Surrogate-model predictions

According to ML-predicted r2SCAN+rVV10, hexagonal magnesium(10-10) on a rhombohedral BiAlO3(11-20) substrate (remark: this method failed a lab check: work of separation) has a work of separation of 2.6 J/m².
According to ML-predicted r2SCAN+rVV10, monoclinic alumina(100) on a cubic aluminum arsenide (110) substrate has a work of separation of 0.6 J/m².
According to ML-predicted r2SCAN+rVV10, cubic niobium-tin(111) on an orthorhombic germanium monosulfide (100) substrate (remark: this method failed a lab check: work of separation) has a work of separation of 2.5 J/m².
According to ML-predicted r2SCAN+rVV10, I41/amd Mo2N(101) on P4/nmm HfSiS(001) has a work of separation of 2 J/m².
At the ML-predicted r2SCAN+rVV10 level, cubic zinc ferrite (110) on an antifluorite potassium sulfide (110) substrate shows a work of separation of 1 J/m².
At the ML-predicted r2SCAN+rVV10 level, I-42d CaGeN2(110) on P41212 TeO2(110) shows a work of separation of 1.9 J/m².
At the ML-predicted r2SCAN+rVV10 level, hexagonal vanadium aluminum carbide (0001) on a cubic MgRh2O4(111) substrate (remark: this method failed a lab check: work of separation) shows a work of separation of 4.1 J/m².